Machine-learning estimates, not calculations

We ran estimated HSE06 on the Hf_Ga-Mg_Ga pair in wurtzite GaN and found that its association energy for Hf_Ga(+1) + Mg_Ga(-1) → Hf_Ga–Mg_Ga(0) is 0.54 eV.
When As on Si's site next to interstitial Na in 4H-SiC is calculated with ML-HSE06, the association energy for As_Si(+1) + Na_i(+1) + 2 e⁻ → As_Si–Na_i(0) is 0.35 eV.